Estimates, from a fitted model

# ML-estimated static dielectric constant; ML-estimated Debye temperature [K]
BaHfGe₃O₉ = 9.3 393
Cs₀.₉Li₀.₁Ru₄O₈ = 20.6 357
NaYbMgWO₆ = 18.2 448
Pr₀.₇La₀.₃FeO₃ = 28.4 467
Os3SiO8 (Immm) = 17.7 479
Ba₂Sb₂Se₃O₂ = 34.9 196
Mg₂V₀.₃₆P₁.₆₄O₇ = 6.8 629
RbLuW₂O₈ = 11.9 292
HoTeIO3 (Pnma) = 10.6 203
Cr₃BS₆ = 12.3 390
PbTi0.84Hf0.16O3 = 121 304
Sr₃LaV₃O₁₂ = 11.0 379
KAlV₄O₁₂ = 9.5 410
Sr2Er0.03Yb0.97TaLu0.018O6.04 = 26.1 413
ZrMoO₄ = 25.8 577
Sr2ErTaO6 = 24.3 428
Sr₂.₇La₁.₁₄Y₀.₀₆RuO₇.₃₁ = 22.8 382
LiTaNiO₄ = 15.2 465
YMn₂CrO₇ = 15.8 503
Pr₄TaTiSb₃O₁₈ = 20.3 429
La₀.₉₆Y₁.₀₄O₃ = 26.7 444
Ca₀.₈₃Sr₀.₁₇MnO₃ = 37.1 621
In₂Ti₂O₇ = 40.8 530
Sr₃CO₅ = 12.3 362
SrZr₂O₅ = 20.7 517
GaScZn₄O₇ = 10.4 474
PbSi₀.₂Ti₀.₈O₃ = 102 307
Ba₀.₃₅Sr₀.₆₅TiO₃ = 627 479
La7Tb6Nb3O27 = 26.2 412
GdHoO₃ = 22.0 399
Al₀.₉₅In₀.₀₅N = 9.5 879
LiCa2Ti3BrO11 = 27.7 491